Output of a DFT surrogate for possibly hypothetical materials (not first-principles results)

Within ML-HSE06 + spin-orbit coupling, the Ge1−xSnx (x = 0.0625)–InxGa1−xAs (x = 0.125) heterointerface, coherently strained to (001)-oriented GaAs0.9375Sb0.0625 (remark: this method failed a lab check) is found to have a VBO (first layer relative to the second layer) of 0.63 eV.
the AlxGa1−xAs (x = 0.875)–Si1−xGex (x = 0.71875) heterointerface, coherently strained to (001)-oriented Si0.6875Ge0.3125 was studied in ML-HSE06 + spin-orbit coupling (remark: this method failed a lab check), where its VBO (first layer relative to the second layer) equals -0.83 eV.
Within ML-HSE06 + spin-orbit coupling, the MgS0.25Se0.625Te0.125–InP heterointerface, coherently strained to (110)-oriented InP (remark: this method failed a lab check) is found to have a VBO (first layer relative to the second layer) of -1.01 eV.
Within ML-HSE06 + spin-orbit coupling, the InxGa1−xSb (x = 0.3125)–InxAl1−xSb (x = 0.125) heterointerface, coherently strained to (110)-oriented CdSe (remark: this method failed a lab check) is found to have a VBO (first layer relative to the second layer) of 0.44 eV.
In0.5Ga0.5As/Cd0.875Mg0.125S0.6875Se0.3125 on InP(001) was studied in ML-HSE06 + spin-orbit coupling (remark: this method failed a lab check), where its VBO (first layer relative to the second layer) equals 1.23 eV.
Within ML-HSE06 + spin-orbit coupling, the GaN–CdxZn1−xO (x = 0.0625) heterointerface, coherently strained to (0001)-oriented Al0.1875Ga0.8125N (remark: this method failed a lab check) is found to have a VBO (first layer relative to the second layer) of -0.15 eV.
Within ML-HSE06 + spin-orbit coupling, the InAs1−xSbx (x = 0.375)–AlAs heterointerface, coherently strained to (001)-oriented InP (remark: this method failed a lab check) is found to have a VBO (first layer relative to the second layer) of 1.03 eV.
Within ML-HSE06 + spin-orbit coupling, the Ge–In0.5Al0.5As0.375P0.625 heterointerface, coherently strained to (001)-oriented GaAs0.5625Sb0.4375 (remark: this method failed a lab check) is found to have a VBO (first layer relative to the second layer) of 1.11 eV.
Within ML-HSE06 + spin-orbit coupling, the GaAs–GaP heterointerface, coherently strained to (001)-oriented ZnSe (remark: this method failed a lab check) is found to have a VBO (first layer relative to the second layer) of 0.31 eV.
the In0.125Al0.5625Ga0.3125N–ZnO heterointerface, coherently strained to (0001)-oriented GaN was studied in ML-HSE06 + spin-orbit coupling (remark: this method failed a lab check), where its VBO (first layer relative to the second layer) equals -0.32 eV.
Within ML-HSE06 + spin-orbit coupling, the In0.6875Al0.3125As0.6875Sb0.3125–InxGa1−xAs (x = 0.8125) heterointerface, coherently strained to (001)-oriented InAs0.6875Sb0.3125 (remark: this method failed a lab check) is found to have a VBO (first layer relative to the second layer) of 0.03 eV.
Within ML-HSE06 + spin-orbit coupling, the MgS1−xTex (x = 0.25)–InxGa1−xP (x = 0.8125) heterointerface, coherently strained to (001)-oriented InP (remark: this method failed a lab check) is found to have a VBO (first layer relative to the second layer) of -0.78 eV.
the GaAs–In0.25Al0.75As0.5P0.5 heterointerface, coherently strained to (001)-oriented GaAs0.8125Sb0.1875 was studied in ML-HSE06 + spin-orbit coupling (remark: this method failed a lab check), where its VBO (first layer relative to the second layer) equals 0.63 eV.
the AlAs1−xPx (x = 0.0625)–GaAs1−xPx (x = 0.4375) heterointerface, coherently strained to (001)-oriented GaAs0.5P0.5 was studied in ML-HSE06 + spin-orbit coupling (remark: this method failed a lab check), where its VBO (first layer relative to the second layer) equals -0.35 eV.
the GaAs–In0.0625Al0.875Ga0.0625As heterointerface, coherently strained to (001)-oriented GaAs was studied in ML-HSE06 + spin-orbit coupling (remark: this method failed a lab check), where its VBO (first layer relative to the second layer) equals 0.47 eV.
the In0.25Al0.125Ga0.625As–In0.125Al0.3125Ga0.5625As0.6875P0.3125 heterointerface, coherently strained to (001)-oriented GaAs was studied in ML-HSE06 + spin-orbit coupling (remark: this method failed a lab check), where its VBO (first layer relative to the second layer) equals 0.31 eV.
In0.1875Al0.125Ga0.6875As/GaAs on Al0.1875Ga0.8125P(001) was studied in ML-HSE06 + spin-orbit coupling (remark: this method failed a lab check), where its VBO (first layer relative to the second layer) equals 0.01 eV.
the Ge1−xSnx (x = 0.03125)–ZnSe heterointerface, coherently strained to (001)-oriented Ge was studied in ML-HSE06 + spin-orbit coupling (remark: this method failed a lab check), where its VBO (first layer relative to the second layer) equals 1.53 eV.
the InxGa1−xSb (x = 0.5)–In0.125Al0.75Ga0.125As0.625Sb0.375 heterointerface, coherently strained to (001)-oriented InP was studied in ML-HSE06 + spin-orbit coupling (remark: this method failed a lab check), where its VBO (first layer relative to the second layer) equals 1.03 eV.
Within ML-HSE06 + spin-orbit coupling, the In0.1875Al0.3125Ga0.5N–InxGa1−xN (x = 0.1875) heterointerface, coherently strained to (0001)-oriented AlN (remark: this method failed a lab check) is found to have a VBO (first layer relative to the second layer) of -0.26 eV.
the Si1−xGex (x = 0.4375)–InxAl1−xP (x = 0.5625) heterointerface, coherently strained to (110)-oriented GaAs was studied in ML-HSE06 + spin-orbit coupling (remark: this method failed a lab check), where its VBO (first layer relative to the second layer) equals 0.83 eV.
Within ML-HSE06 + spin-orbit coupling, Al0.25Ga0.75As/AlAs0.9375P0.0625 on GaAs(001) (remark: this method failed a lab check) is found to have a VBO (first layer relative to the second layer) of 0.47 eV.
Within ML-HSE06 + spin-orbit coupling, the In0.1875Al0.8125As0.1875Sb0.8125–AlxGa1−xSb (x = 0.0625) heterointerface, coherently strained to (001)-oriented GaSb (remark: this method failed a lab check) is found to have a VBO (first layer relative to the second layer) of -0.41 eV.
Within ML-HSE06 + spin-orbit coupling, GaAs0.8125P0.1875/Zn0.8125Cd0.1875S0.25Se0.75 on GaAs(001) (remark: this method failed a lab check) is found to have a VBO (first layer relative to the second layer) of 0.92 eV.
Within ML-HSE06 + spin-orbit coupling, the InxGa1−xP (x = 0.3125)–AlAs1−xPx (x = 0.375) heterointerface, coherently strained to (001)-oriented Al0.9375Ga0.0625As (remark: this method failed a lab check) is found to have a VBO (first layer relative to the second layer) of 0.27 eV.
the In0.875Al0.0625Ga0.0625P–InxAl1−xAs (x = 0.125) heterointerface, coherently strained to (110)-oriented MgS0.5Te0.5 was studied in ML-HSE06 + spin-orbit coupling (remark: this method failed a lab check), where its VBO (first layer relative to the second layer) equals -0.09 eV.
the In0.75Ga0.25As0.8125Sb0.1875–AlAs1−xPx (x = 0.0625) heterointerface, coherently strained to (001)-oriented In0.625Al0.375As was studied in ML-HSE06 + spin-orbit coupling (remark: this method failed a lab check), where its VBO (first layer relative to the second layer) equals 0.65 eV.
Hg0.4375Cd0.5625S0.0625Se0.9375/AlAs on InAs(110) was studied in ML-HSE06 + spin-orbit coupling (remark: this method failed a lab check), where its VBO (first layer relative to the second layer) equals -0.30 eV.
the InxAl1−xAs (x = 0.5)–AlP1−xSbx (x = 0.5) heterointerface, coherently strained to (001)-oriented InP was studied in ML-HSE06 + spin-orbit coupling (remark: this method failed a lab check), where its VBO (first layer relative to the second layer) equals -0.18 eV.
Within ML-HSE06 + spin-orbit coupling, the AlxGa1−xSb (x = 0.6875)–InxAl1−xAs (x = 0.875) heterointerface, coherently strained to (001)-oriented GaAs (remark: this method failed a lab check) is found to have a VBO (first layer relative to the second layer) of 0.64 eV.
the AlxGa1−xP (x = 0.3125)–GaAs1−xPx (x = 0.6875) heterointerface, coherently strained to (001)-oriented GaAs0.5Sb0.5 was studied in ML-HSE06 + spin-orbit coupling (remark: this method failed a lab check), where its VBO (first layer relative to the second layer) equals -0.25 eV.
the InxAl1−xAs (x = 0.875)–InAs1−xPx (x = 0.3125) heterointerface, coherently strained to (001)-oriented Zn0.375Cd0.625Se was studied in ML-HSE06 + spin-orbit coupling (remark: this method failed a lab check), where its VBO (first layer relative to the second layer) equals 0.06 eV.